Crystal & Space group & Case & Theory & Remark & Result \\
\hline
amorphous Si34Mo25Y26B15 at 2.530 g/cm³ & - & - & ML-r2SCAN+rVV10 & a learned potential made the glass & tensile modulus 139 GPa \\
Rb$_2$TeO$_4$ & C2/m & (131) surface plane, from the bulk band edges & ML-DFT-HSE06 & - & valence band maximum below the vacuum level 6.87 eV \\
amorphous Si9Se91 & - & - & ML-r2SCAN+D3 & a learned potential made the glass & form. energy -0.04 eV per atom \\
Cs3VOF5 & I4mm & - & ML-r2SCAN+U & - & predicted E$_g$ 2.42 eV \\
amorphous Al63Mg21La10Ge6 oxide & - & - & ML-DFT-HSE06 & a learned potential made the glass & predicted band gap including tail states 5.06 eV \\
RbCdP3O9 & Pnma & Cd on Rb's site & ML-DFT-HSE06 & further charges may be stable & ε(0/1−) − E$_v$ 4.45 eV \\
gold in copper at 650 K & - & - & ML-DFT-r2SCAN & - & segregation free energy at grain boundaries (ΔF$_{seg}$) -0.33 eV \\
Zn$_7$PdIn$_{16}$O$_{32}$ & P-43m & - & ML-DFT-r2SCAN & - & predicted E$_g$ 0.65 eV \\